Approximate values: calculated results with some random noise added.

If you need the valence-band edge of the first layer above that of the second layer for an AlAsSb (Sb fraction 0.5)/AlAsSb (Sb fraction 0.375) heterostructure on a (001) InP substrate, approximate HSE06+SOC gives about 0.07 eV.
For the valence-band edge of the first layer above that of the second layer for an In0.6875Al0.0625Ga0.25P/GaAs heterostructure on a (001) GaAs substrate, the approximate HSE06+SOC value is about -0.40 eV.
With approximate HSE06+SOC, the valence-band edge of the first layer above that of the second layer for an In0.125Al0.0625Ga0.8125As/InGaP (In fraction 0.625) heterostructure on a (001) GaAs substrate is about 0.17 eV.
The entry for an InAlAs (In fraction 0.5)/InAsP (P fraction 0.625) heterostructure on a (001) InP substrate records the approximate HSE06+SOC valence-band edge of the first layer above that of the second layer as -0.02 eV.
Approximate HSE06+SOC puts the valence-band edge of the first layer above that of the second layer for an AlGaSb (Al fraction 0.875)/InAlSb (In fraction 0.0625) heterostructure on a (001) GaSb substrate at about -0.23 eV.
For an AlAs/In0.4375Al0.5625As0.375P0.625 heterostructure on a (001) GaAs substrate, the approximate HSE06+SOC valence-band edge of the first layer above that of the second layer is about 0.0 eV.
Entry for a MgTe/HgMgTe (Hg fraction 0.4375) heterostructure on a (110) CdTe substrate: approximate HSE06+SOC valence-band edge of the first layer above that of the second layer = -0.30 eV.
If approximate HSE06+SOC is used for an InP/In0.625Al0.375As0.5625P0.4375 heterostructure on a (001) InP substrate, the resulting valence-band edge of the first layer above that of the second layer is -0.06 eV.
The valence-band edge of the first layer above that of the second layer obtained with approximate HSE06+SOC for a ZnMgS (Zn fraction 0.5)/Zn0.875Cd0.125S0.625Te0.375 heterostructure on a (110) Zn0.5Mg0.5S substrate is about -1.7 eV.
According to approximate HSE06+SOC, the valence-band edge of the first layer above that of the second layer for a CdMgS (Cd fraction 0.875)/Zn0.1875Mg0.8125S0.3125Se0.6875 heterostructure on a (001) InP substrate equals 0.11 eV.
In the case of an In0.0625Al0.9375As0.6875P0.3125/GaAs heterostructure on a (001) GaAs substrate, the valence-band edge of the first layer above that of the second layer from approximate HSE06+SOC is -0.8 eV.
[approximate dielectric-dependent hybrid+SOC] The valence-band edge of the first layer above that of the second layer for Sr0.5Pb0.5HfO3/SrZr0.5Hf0.5O3 on SrZr0.5Hf0.5O3(001) is 1.12 eV.
[approximate HSE06+SOC] The valence-band edge of the first layer above that of the second layer for an Al0.25Ga0.75As0.9375P0.0625/GaAs heterostructure on a (001) GaAs substrate is -0.5 eV.
For a system consisting of a β-(Al0.375Ga0.625)2O3/β-Al1.5In0.25Ga0.25O3 heterostructure on a (010) β-Al0.75Ga1.25O3 substrate (remark: this method failed a lab check: barrier for holes), the approximate dielectric-dependent hybrid+SOC valence-band edge of the first layer above that of the second layer is 0.05 eV.
Our approximate HSE06+SOC estimate of the valence-band edge of the first layer above that of the second layer for an InAlP (In fraction 0.5625)/AlAsP (P fraction 0.25) heterostructure on a (001) GaAs substrate is 0.10 eV.
